ML estimates for known or invented materials (not simulated directly)

When a NaTiSbO5(20-1) slab (space group C2/m, no. 12) is calculated with ML-r2SCAN, the surface energy per unit area is 0.92 J m⁻².
We ran ML-r2SCAN on a Sr2BiB3Te2S6(100) slab (space group P4/nbm, no. 125) and found that its surface energy per unit area is 0.25 J m⁻².
We ran ML-r2SCAN on a Zr2WSi2(111) slab (space group P4/mbm, no. 127) and found that its surface energy per unit area is 2.39 J m⁻².
When a Sn2AlO4(100) slab (space group Pmma, no. 51) is calculated with ML-r2SCAN, the surface energy per unit area is 0.48 J m⁻².
We ran ML-r2SCAN on a Li3Ag2AuIn4Al2O12(130) slab (space group Cmcm, no. 63) and found that its surface energy per unit area is 1.03 J m⁻².
We ran ML-r2SCAN on a CsK2As(210) slab (space group Fm-3m, no. 225) and found that its surface energy per unit area is 0.28 J m⁻².
We ran ML-r2SCAN+rVV10 on a β-BaZrF6(112) slab and found that its surface energy per unit area is 0.53 J m⁻².
We ran ML-r2SCAN+rVV10 on a SbC2N2F5(010) slab (space group Cmcm, no. 63) and found that its surface energy per unit area is 0.13 J m⁻².
We ran ML-r2SCAN on a Zn3GaO4(120) slab (space group Pmn2_1, no. 31) and found that its surface energy per unit area is 0.69 J m⁻².
We ran ML-r2SCAN on the (001) surface of K2ZnSn (space group Cmcm) and found that its surface energy per unit area is 0.27 J m⁻².
We ran ML-r2SCAN on a CaFe2Se4(100) slab (space group I422, no. 97) and found that its surface energy per unit area is 0.24 J m⁻².
We ran ML-r2SCAN on the (10-10) surface of Mn6GaCoGe4 (space group P6/mmm) and found that its surface energy per unit area is 1.35 J m⁻².
We ran ML-r2SCAN on a WSn(110) slab (space group P2_13, no. 198) and found that its surface energy per unit area is 1.18 J m⁻².
When a MgPdZn11(100) slab (space group C2/m, no. 12) is calculated with ML-r2SCAN, the surface energy per unit area is 0.98 J m⁻².
We ran ML-r2SCAN+D4 on the (10-1) surface of AgCaBr3 (space group P21) and found that its surface energy per unit area is 0.23 J m⁻².
We ran ML-r2SCAN on a Fe3NiSi4(10-12) slab (space group P3_1, no. 144) and found that its surface energy per unit area is 2.12 J m⁻².
We ran ML-r2SCAN on the (010) surface of Ba2PtP2 (space group C2/m) and found that its surface energy per unit area is 0.72 J m⁻².
We ran ML-r2SCAN on a SrMg6Ag4(11-20) slab (space group P-6m2, no. 187) and found that its surface energy per unit area is 0.80 J m⁻².
We ran ML-r2SCAN on a Sr3Sc7InGe4Ir4(10-12) slab (space group P6_3/mmc, no. 194) and found that its surface energy per unit area is 1.12 J m⁻².
When a Mg2Co17(10-11) slab (space group P6_3/mmc, no. 194) is calculated with ML-r2SCAN, the surface energy per unit area is 2.14 J m⁻².
We ran ML-r2SCAN on a RbZr9(010) slab (space group C2/m, no. 12) and found that its surface energy per unit area is 0.87 J m⁻².
When a Nb3C2(115) slab (space group Fddd, no. 70) is calculated with ML-r2SCAN, the surface energy per unit area is 2.23 J m⁻².
When a Na3Be2ZnP3(150) slab (space group Cmcm, no. 63) is calculated with ML-PBEsol, the surface energy per unit area is 0.62 J m⁻².
When a Ba3PdMo2O9(10-10) slab (space group P6_3/mmc, no. 194) is calculated with ML-r2SCAN, the surface energy per unit area is 0.75 J m⁻².